Surrogate-model predictions

{"formula": "m-HfO₂", "case": "Mg-Si pair (Mg(Hf)–Si(O))", "xc": "ML-estimated DFT-HSE06", "binding energy (Mg(Hf)²⁻ + Si(O)⁴⁺ -> (Mg(Hf)–Si(O))²⁺, positive means attraction) [eV]": 3.81}
{"formula": "zinc-blende SiC", "case": "Cr at an interstitial site adjacent to vanadium at an interstitial site", "xc": "ML-DFT-HSE06", "binding energy (neutral defects, positive means attraction) [eV]": 1.6}